These calculated values have been blurred a little, so none is exact

| formula | symmetry | case | theory | remark | result |
|---|---|---|---|---|---|
| alpha-quartz SiO₂ | P3₂21 | O monovacancy neighboring a F substitutional on O (VO–FO) | approximate HSE06 | the host may rearrange around F_O(0) | binding energy for (F_O-V_O)⁰ formed from F_O⁰ + V_O⁰ (positive = bound) 0.86 eV |
| 4H-SiC | P63mc | Ge on Si's site next to interstitial O | approximate HSE06 | - | binding energy for n-type limit, E_F = E_c (positive = bound) 0.17 eV |
| monoclinic ZrO₂ | P2₁/c | Ge substitutional on Zr neighboring a F substitutional on O (GeZr–FO) | approximate HSE06 | - | binding energy for n-type limit, E_F = E_c (positive = bound) 0.55 eV |
| monoclinic HfO₂ | - | Cu interstitial defect neighboring a Sc substitutional on Hf (Cuᵢ–Sc_Hf) | approximate HSE06 | - | (0/-2) charge transition level above the VBM 4.64 eV |
| ordered ferroelectric HfZrO₄ | Pc | B hopping between interstitial positions, charge state +3 | approximate HSE06 | - | ΔE_m ([1 0 0] direction) 0.7 eV |